a-Hf52Zn27Ta21 (at.%); ML-DFT-r2SCAN (remark: a learned potential made the glass; the modulus is about 15% above a fully relaxed glass's); Young's modulus (Y): 101 GPa
non-crystalline (SiO2)0.75(B2O3)0.163(P2O5)0.088; ML-r²SCAN+rVV10 (remark: a learned potential made the glass); Young's modulus (Y): 50.4 GPa
non-crystalline (Al2O3)0.54(Lu2O3)0.3(La2O3)0.16; ML-r²SCAN+rVV10 (remark: a learned potential made the glass); Young's modulus (Y): 113 GPa
non-crystalline Ni61Si29H10 (at.%, mass density 2.134 g cm⁻³); ML-r²SCAN+rVV10 (remark: a learned potential made the glass); Young's modulus (Y): 141 GPa